Surrogate-model predictions

Pmmn Cu3Al(100) on P63/mmc ZrNi3(10-10)
functional: ML-r²SCAN+rVV10
ideal work of separation: 4 J m⁻²

cubic LaRu2(100)/cubic PrPt2(110)
functional: ML-r²SCAN+rVV10
ideal work of separation: 3.6 J m⁻²

rhombohedral Bi(0001)/cubic Cu2O(111)
functional: ML-r²SCAN+rVV10
remark: this method failed a lab check: work of separation
ideal work of separation: 0.8 J m⁻²

P21/m TaSe3(10-2) on Fd-3m YNi2(110)
functional: ML-r²SCAN+rVV10
ideal work of separation: 2.3 J m⁻²

cubic Mo(100)/orthorhombic ZnSb(100)
functional: ML-r²SCAN+rVV10
remark: this method failed a lab check: work of separation
ideal work of separation: 3 J m⁻²

hexagonal Pt2Si3(0001)/cubic CoSi2(111)
functional: ML-r²SCAN+rVV10
ideal work of separation: 3.7 J m⁻²

cubic TiIr3(110)/cubic Ac(111)
functional: ML-r²SCAN+rVV10
ideal work of separation: 4 J m⁻²

cubic Pt(100)/tetragonal AlInP2(001) [zincblende (100)]
functional: ML-r²SCAN+rVV10
remark: this method failed a lab check: work of separation
ideal work of separation: 2.8 J m⁻²

cubic Al(100)/rhombohedral RbErS2(0001)
functional: ML-r²SCAN+rVV10
remark: this method failed a lab check: work of separation
ideal work of separation: 0.2 J m⁻²

Pm-3m YMg(100) on Fm-3m Cu(111)
functional: ML-r²SCAN+rVV10
ideal work of separation: 2.7 J m⁻²

cubic Ta(100)/monoclinic HfO2(111)
functional: ML-r²SCAN+rVV10
remark: this method failed a lab check: work of separation
ideal work of separation: 2 J m⁻²

monoclinic MoO2(10-1)/cubic Fe(110)
functional: ML-r²SCAN+rVV10
ideal work of separation: 2.6 J m⁻²